Si0.66Ba0.24Al0.1O0.95N0.51 glass was studied in ML-r²SCAN with HSE06's shift (remark: a learned potential made the glass; this method failed a lab check), where its predicted optical band gap (Tauc) equals 4.9 eV.
Within ML-r²SCAN+rVV10 with HSE06 band edges, single-layer TiS3/ZrSiSe (remark: this method failed a lab check) is found to have an n-type SBH of 0.4 eV.
(Bi2O3)0.338(ZrO2)0.529(Y2O3)0.132 glass was studied in ML-r²SCAN+rVV10 (remark: a learned potential made the glass), where its material density equals 6.9 g/cm3.
Ba3Sr6Zn2As10 (space group Fddd) (at 300 K) was studied in ML-r²SCAN+rVV10, where its lattice thermal conductivity κl in the absence of isotopic disorder equals 1.4 W/mK.